{"formula": "Sc2Ir12As7", "sg": "P-6", "case": "(10-10) face", "xc": "ML-RPBE", "E_ads(H) from RPBE [eV]": -0.65}
{"formula": "PrFeCo2Si", "sg": "I4/mmm", "case": "(103) surface", "xc": "an ML model of the study of adsorption in HSE06+D4 (starting from r2SCAN's structures)", "adsorption energy of fluorine from HSE06 with the D4 dispersion correction [eV]": -2.20}
{"formula": "Pd5GeSb", "sg": "Cmcm", "case": "(010) surface", "xc": "an ML model of the study of adsorption in HSE06+D4 (starting from r2SCAN's structures)", "adsorption energy of hydrogen from HSE06 with the D4 dispersion correction [eV]": -0.39}
{"formula": "Co4ZnB4", "sg": "Immm", "case": "(1 0 1) face", "xc": "ML-RPBE", "E_ads(O) from RPBE [eV]": -0.40}
{"formula": "alpha-Zn3V2O8", "case": "(1 1 1) face", "xc": "an ML model of the study of adsorption in HSE06+D4 (starting from r2SCAN's structures)", "adsorption energy of hydrogen from HSE06 with the D4 dispersion correction [eV]": -0.48}
{"formula": "YScSi2Ge2", "sg": "Amm2", "case": "(111) surface", "xc": "ML-RPBE", "E_ads(N) from RPBE [eV]": -0.57}
{"formula": "MgIrB", "sg": "P6_222", "case": "(10-10) face", "xc": "an ML model of the study of adsorption in HSE06+D4 (starting from r2SCAN's structures)", "CO adsorption energy (HSE06+D4) [eV]": -2.36}
{"formula": "CoFe3S4", "sg": "I-42m", "case": "(100) surface", "xc": "ML-r²SCAN", "E_ads(H) from r2SCAN [eV]": 0.15}
{"formula": "Er3Pd2Ge3", "sg": "Cmcm", "case": "(010) surface", "xc": "an ML model of the study of adsorption in HSE06+D4 (starting from r2SCAN+rVV10's structures)", "adsorption energy of oxygen from HSE06 with the D4 dispersion correction [eV]": -1.44}
{"formula": "SrAu5Sn2", "sg": "Immm", "case": "(0 1 1) face", "xc": "ML-RPBE", "E_ads(H) from RPBE [eV]": 0.13}
{"formula": "Ca5Zr2Zn3Ru6", "sg": "Ccce", "case": "(1 1 0) face", "xc": "an ML model of the study of adsorption in HSE06 (starting from r2SCAN's structures)", "HSE06-calculated sulfur adsorption energy ΔE_S [eV]": -2.87}
{"formula": "V5Si", "sg": "P-3m1", "case": "(01-12) face", "xc": "ML-r²SCAN", "E_ads(H) from r2SCAN [eV]": -1.21}
{"formula": "ScB", "sg": "I41/amd", "case": "(112) surface", "xc": "ML-BEEF-vdW, on RPBE's structures", "O adsorption energy (BEEF-vdW) [eV]": -3.27}
{"formula": "ZnAl2O4", "sg": "Fd-3m", "case": "(1 0 0) face", "xc": "an ML model of the study of adsorption in HSE06+D4 (starting from r2SCAN's structures)", "CO adsorption energy (HSE06+D4) [eV]": -0.71}
{"formula": "AgCuCdHfS4", "sg": "Pc", "case": "(0 1 0) face", "xc": "an ML model of the study of adsorption in HSE06 (starting from r2SCAN's structures)", "HSE06-calculated hydrogen adsorption energy ΔE_H [eV]": 1.08}
{"formula": "Zr6As2O", "sg": "C2/m", "case": "(310) surface", "xc": "an ML model of the study of adsorption in HSE06+D4 (starting from r2SCAN's structures)", "adsorption energy of hydrogen from HSE06 with the D4 dispersion correction [eV]": -1.53}
{"formula": "La2MgNi2", "sg": "P4/mbm", "case": "(2 2 1) face", "xc": "ML-RPBE", "E_ads(O) from RPBE [eV]": -2.34}
{"formula": "Hf3Ge2", "sg": "P4/mbm", "case": "(211) surface", "xc": "an ML model of the study of adsorption in HSE06 (starting from r2SCAN's structures)", "HSE06-calculated hydrogen adsorption energy ΔE_H [eV]": -1.36}
{"formula": "InNbS4", "sg": "C2/c", "case": "(0 1 0) face", "xc": "an ML model of the study of adsorption in HSE06+D4 (starting from r2SCAN+rVV10's structures)", "CO adsorption energy (HSE06+D4) [eV]": -0.34}
{"formula": "CuGeAsTe", "sg": "P-3m1", "case": "(10-12) face", "xc": "an ML model of the study of adsorption in HSE06 (starting from r2SCAN+rVV10's structures)", "energy of adsorption of COOH from the Heyd–Scuseria–Ernzerhof (HSE06) functional [eV]": -0.65}
{"formula": "Pt5InSi", "sg": "P4/mmm", "case": "(0 0 1) face", "xc": "ML-r²SCAN", "ΔE_OOH* (r2SCAN) [eV]": 3.24}
{"formula": "Hf2MnGa3", "sg": "P6_3/mmc", "case": "(10-10) face", "xc": "ML-RPBE", "E_ads(H) from RPBE [eV]": -0.71}
{"formula": "MnFeSi2", "sg": "P21", "case": "(001) surface", "xc": "ML-RPBE", "E_ads(O) from RPBE [eV]": -0.39}
{"formula": "WRe3", "sg": "R-3m", "case": "(10-11) face", "xc": "ML-r²SCAN", "ΔE_NH2* (r2SCAN) [eV]": -1.20}
{"formula": "Ce7Pt3", "sg": "P6_3mc", "case": "(0001) face", "xc": "ML-BEEF-vdW, on RPBE's structures", "HCOO adsorption energy (BEEF-vdW) [eV]": -3.49}
{"formula": "Sr3PdIn3", "sg": "C2/m", "case": "(100) surface", "xc": "ML-RPBE", "ΔE_ads(CO) at the RPBE level [eV]": -0.72}
{"formula": "Sc2Zn", "sg": "I4/mmm", "case": "(112) surface", "xc": "an ML model of the study of adsorption in HSE06 (starting from r2SCAN's structures)", "HSE06-calculated sulfur adsorption energy ΔE_S [eV]": -3.82}
{"formula": "SrLa2Zn", "sg": "R3m", "case": "(0001) face", "xc": "an ML model of the study of adsorption in HSE06+D4 (starting from r2SCAN's structures)", "NH3 adsorption energy (HSE06+D4) [eV]": -0.80}
{"formula": "Hf5Ga2C3", "sg": "P4/mmm", "case": "(111) surface", "xc": "ML-RPBE", "E_ads(H) from RPBE [eV]": -0.87}
{"formula": "InHfN2", "sg": "P4/mmm", "case": "(1 1 0) face", "xc": "an ML model of the study of adsorption in HSE06 (starting from r2SCAN's structures)", "HSE06-calculated fluorine adsorption energy ΔE_F [eV]": -1.26}
{"formula": "YTaIr", "sg": "Imma", "case": "(1 2 1) face", "xc": "ML-RPBE", "E_ads(H) from RPBE [eV]": -0.89}
{"formula": "Ti8Mo24CuHg7", "sg": "P4mm", "case": "(0 0 1) face", "xc": "ML-RPBE", "ΔE_ads(OH) at the RPBE level [eV]": 0.49}